Machine-learning estimates, not calculations

Q: What does ML-r²SCAN+rVV10 give for a film of face-centered cubic gold(111) on tetragonal Zr2Ni(110)?
A: The work of separation is 3.76 J/m².